Machine-learning estimates.

| compound | space group | system | method | formation energy of a pair of neighbouring anti-site defects [eV] |
|---|---|---|---|---|
| ordered WSe0.5S1.5 | P-6m2 | (S_Se + Se_S) defect complex, charge: 0 | ML-r2SCAN+rVV10 | -0.17 |